Q: What does ML-r2SCAN give for Ti in dilute solid solution in Ga (elemental gallium) (P63/mmc, no. 194)?
A: The solution energy relative to the elemental solute is -0.82 eV.

Task: estimate the ML-r²SCAN+rVV10 result for I4/mmm VNi3(001) on R-3m SrSn2As2(0001) (remark: this method failed a lab check).
Answer: interfacial work of separation 2.05 J/m²

Q: What does ML-r2SCAN give for the neutral O vacancy (VO) in infinite-layer barium cuprate (O-rich)?
A: The defect formation energy is 1.93 eV.

Task: estimate the ML-r2SCAN result for Y4ZnSe3 (I4/mmm, no. 139).
Answer: Drude plasma frequency 2.39 eV

Task: estimate the ML-r²SCAN+rVV10 result for I4/m XeIF7(110) on Pca21 Bi2MoO6(110) (remark: this method failed a lab check).
Answer: interfacial work of separation 0.30 J/m²

Q: What does ML-r²SCAN+rVV10 with HSE06 band edges give for the NiO (100)/CaPtO3 (011) heterojunction?
A: The VBO (film − the substrate) is 0.07 eV.

Q: What does ML-r2SCAN give for Na4Mg9Tl9Cd6F43 (P21/c, no. 14)?
A: The conduction-band effective mass is 1.06 m₀.

Q: What does ML-r2SCAN give for La6Hf2Zr5AgRh3 (P-4m2, no. 115)?
A: The ΔH_f is -0.29 eV atom⁻¹.

Q: What does ML-r2SCAN give for ZrCo2Pt (P4/mmm, no. 123)?
A: The ΔH_f is -0.46 eV atom⁻¹.

Task: estimate the ML-r²SCAN with hybrid band edges result for amorphous Ho0.7Si0.3O1.41N0.16 on GaN (remark: a learned potential made the glass; this method failed a lab check; 4f levels left out).
Answer: CBO (insulator − the semiconductor) 2.07 eV

Task: estimate the ML-HSE06 result for Na2CeBiS4 (P21/c, no. 14).
Answer: estimated bandgap 2.46 eV

Task: estimate the ML-r²SCAN, from the Fermi surface result for Tm5Lu9Zr6Al40 (I4/mmm, no. 139).
Answer: directionally averaged Drude plasma energy 2.89 eV